Approximate values: calculated results with some random noise added.

We consider a pair made of an Al vacancy and H in an interstitial position in aluminum nitride (remark: v_Al can rearrange into a lower defect), for which the approximate DFT-HSE06 pair binding energy for neutral defects (energy released on pairing) is 5.80 eV.
The approximate r²SCAN (VASP, relaxed) prediction for the segregation energy relative to the bulk of substitutional Ga on Si site 2 (3 Co and 4 Si neighbors) in layer 1 of the a-Co0.50Si0.50/Si interface (sample 1) is -0.59 eV.
Checked the approximate DFT-r2SCAN intergranular segregation free energy for Zr in Ti at 550 K and got about -0.3 eV.
According to approximate r²SCAN+rVV10, the work of separation for a film of orthorhombic AuSn4(001) on hexagonal C(0001) equals about 0.7 J/m2.
Q: What is the approximate r²SCAN+rVV10 with HSE06 band edges VBM of the film relative to the substrate for cubic Si(100)/orthorhombic SrBi2Ta2O9(100)? A: 2.3 eV.
For reference, the approximate DFT-HSE06 ΔEm for 3D migration for interstitial Pd diffusion in bixbyite indium oxide (q = +2, unpaired electrons: 2) (remark: The lowest form's or the saddle's largest moves, in the smaller cell and then in HSE06, add up to over 0.8 Å, so HSE06's value is less sure; If the spin changes on the way, to 0 unpaired electrons, the barrier in r2SCAN could be as low as 1.35 eV; If the spin changes on the way, to 0 unpaired electrons, the barrier in HSE06 could be as low as 1.25 eV) is about 1.72 eV.
Approximate r²SCAN+rVV10 predicts the work of separation for a film of orthorhombic NiSi(001) on cubic In2O3(100) (remark: this method failed a lab check: work of separation) to be about 2.68 J/m2.
